Compound; Space group; Case; Functional; Remark; Result
monoclinic Ge2Te4Pt3O18; C2, No. 5; -; ML-r2SCAN+U; -; shear elastic modulus 44.0 GPa
amorphous Ge11As12Te77; -; -; ML-r2SCAN with HSE06's shift; "a learned potential made the glass; this method failed a lab check"; estimated E_Tauc 0.62 eV
cubic AlP; F-43m, No. 216; Si substituting for P (SiP), in the growth environment that most promotes this defect; ML-r2SCAN with HSE06 band edges; further charges may be stable; midgap formation energy 1.34 eV
a-SiO2/a-HfO2 (oxide layer: 75% Al + 25% Ti); -; -; ML-r2SCAN meta-GGA; "a learned potential made the glass; this method failed a lab check; the HfO2 is largely crystalline"; change in threshold voltage 0.170 V
interface of La0.5Bi0.5Ga0.5Y0.5O3 with Pb0.5Ba0.5SnO3, coherently strained to (001)-oriented YScO3; -; -; an ML model of a dielectric-dependent hybrid with spin–orbit coupling; this method failed a lab check; ΔE_c (Ba0.5Pb0.5SnO3 relative to La0.5Bi0.5Ga0.5Y0.5O3) -1.65 eV
monoclinic NaLu14TlS23; C2, No. 5; -; ML-r2SCAN meta-GGA; -; electronic contribution to the dielectric constant 5.74
triclinic AgCdSi3Bi5; P-1, No. 2; -; ML-r2SCAN+rVV10; -; formation enthalpy 0.16 eV per atom
Rb2P3(011) covered by Sb(01-15); -; -; ML-r2SCAN+rVV10; this method failed a lab check; interface separation energy 0.33 J/m2
Pr2ZnO4; Cmce; -; ML-r2SCAN+U; -; CBM effective mass 0.56 m0
Ta3N5(110) grown on ScNbO4(110), lattice match 2; -; -; ML-r2SCAN+rVV10 with HSE06 band edges; -; ΔE_v (Ta3N5 relative to ScNbO4) 2.21 eV
amorphous B59Al41 (2.973 g/cc); -; -; ML-r2SCAN+rVV10; a learned potential made the glass; energy of formation ΔE_f 0.19 eV per atom
tetragonal AgAl4GaSe8; P-42m, No. 111; -; ML-r2SCAN and r2SCAN+rVV10; -; electronic contribution to the dielectric constant 5.89
triclinic MgZr4V5Ge3Ir5; P1, No. 1; -; ML-r2SCAN meta-GGA; -; shear elastic modulus 86 GPa
cubic La2Ti2O7; Fd-3m, No. 227; vacancy-mediated O self-diffusion, ion charge: -2, path: the easiest; ML-HSE06 on a learned potential's paths; -; barrier height for migration 0.38 eV
InS(010) covered by Ta5N6(10-12); -; -; ML-r2SCAN+rVV10; this method failed a lab check; interface separation energy 2.22 J/m2
amorphous 60In2O3–28Al2O3–12La2O3 (mol%); -; -; ML-r2SCAN with HSE06's shift; "a learned potential made the glass; this method failed a lab check"; estimated E_Tauc 3.02 eV